# Estimates from a network trained on simulations (not simulated directly)

## Zr5Ta5Zn2Au3N5 in Cmcm
ML-r2SCAN results
formation energy per atom: -1.08 eV per atom

## Ca dissolved in Pd at 500 K
ML-r2SCAN results
free energy change per solute atom on segregation from the bulk to grain boundaries: -0.60 eV

## Ca2ZnN2 in I4/mmm, Ca on Zn's site
ML-HSE06 results
remark: further charges may be stable
E(+1/0) - E<sub>VBM</sub>: 0.21 eV

## CoAsTe in P2<sub>1</sub>/c, monoclinic
ML-r2SCAN results
formation energy per atom: -0.22 eV per atom